Learned estimates of DFT results for possibly hypothetical materials (not calculations):

* tin monotelluride (SnTe) in P21/m, (100)-oriented surface: ML-r2SCAN meta-GGA IP 4.29 eV